Properties predicted by machine learning (not simulated directly)

With ML-r2SCAN, we obtain for PuSi$_{2}$ in I4$_{1}$/amd an elastic tensor component C$_{13}$ of 59 GPa.
With ML-r2SCAN, we obtain for Ag$_{6}$Mg$_{4}$Y$_{3}$Ge$_{8}$ in Pnnm a v$_{F}$,rms of 5.41 ×10⁵ m/s.
Calculations on ScLu$_{3}$Br$_{12}$ in Immm with ML-r2SCAN + spin-orbit coupling yield a conduction-electron spin splitting of 0.0 meV.
With ML-r2SCAN, we obtain for Ga$_{4}$Fe$_{3}$Mg$_{2}$ in P$\bar{1}$ an imaginary part of the interband dielectric function at 0.75 eV of 45.0.
With ML-r2SCAN+rVV10, we obtain for ordered Ba$_{0.25}$Sr$_{0.5}$Ca$_{0.25}$Se in P2/m (at 300 K) a lattice thermal conductivity κ$_{l}$ in the c direction of 5.0 W/(m·K).
Calculations on Sn$_{2}$Cr$_{3}$Fe$_{3}$O$_{16}$ in Cm with ML-r2SCAN+U yield a magnetization M of 0.127 μB per atom.
Calculations on CoGaCaO4 in Imma with ML-r2SCAN yield a magnetization M of 0.000 μB per atom.
With ML-r2SCAN, we obtain for Rh2TiAl in I4/mmm a Debye temperature T$_{D}$ of 480 K.
Calculations on Fe$_{3}$Ti$_{2}$Pa$_{10}$Ge$_{7}$ in P$\bar{3}$m1 with ML-LDA yield a magnetization M of 0.000 μB per atom.
With ML-r2SCAN, we obtain for Al$_{7}$Ba$_{2}$Si in P$\bar{4}$m2 a minimum plasma frequency of 1.50 eV.
Calculations on Ag$_{3}$Rb$_{2}$Cl$_{5}$ in C2/m with ML-r2SCAN+rVV10 yield a hole eff. mass (c direction) of 2.63 mₑ.
With ML-r2SCAN, we obtain for SrKPO$_{4}$ in Pnma a total infrared intensity of 3722 km/mol.
Calculations on Sc$_{8}$Ge$_{3}$SeZn$_{4}$ in R$\bar{3}$m with ML-r2SCAN yield an elastic tensor component C$_{33}$ of 151 GPa.
With ML-r2SCAN, we obtain for Sr4Al7Pt3Au in Cmc21 a L* (CIELAB colour) of 74.9.
With ML-r2SCAN+rVV10, we obtain for C$_{7}$H$_{9}$CaO$_{9}$S in P$\bar{1}$ a gap to the next-higher conduction band of 0.17 eV.
With ML-r2SCAN, we obtain for Ca2Cu3Ga in P63/mmc a minimum plasma frequency of 3.28 eV.
With ML-r2SCAN, we obtain for Co4Se in Fdd2 a R at λ = 450 nm of 56.2 %.
Calculations on MgSnAg2 in I-42d with ML-r2SCAN yield a maximum thickness-shear-mode (TSM) coupling coefficient k² of 1.1 %.
Calculations on Ti$_{2}$CTe$_{2}$ in R$\bar{3}$m with ML-r2SCAN+rVV10 yield a L* (CIELAB colour) of 72.8.
With ML-r2SCAN, we obtain for PtCuMoB in F$\bar{4}$3m a largest sphere-integrated spin magnetic moment of 0.42 μ_B.
With ML-r2SCAN+rVV10, we obtain for Ni$_{3}$AlPo$_{2}$Te$_{6}$ in Pnma an average interband ε₂ between 800 and 2500 nm of 31.6.
Calculations on ZrSr$_{6}$O$_{8}$ in Fm$\bar{3}$m (at 300 K) with ML-r2SCAN yield a median phonon MFP for thermal transport of 53 nm.
With ML-r2SCAN, we obtain for Pd$_{2}$CdGd$_{4}$O$_{11}$ in I422 (at 300 K) a lattice thermal conductivity κ$_{L}$ of 5.3 W/(m·K).
Calculations on GaAs0.125P0.875/Al0.4375Ga0.5625As0.8125P0.1875 on GaAs(001) with ML-HSE06 + spin-orbit coupling yield a predicted band gap E$_{g}$ of the second layer of 1.91 eV.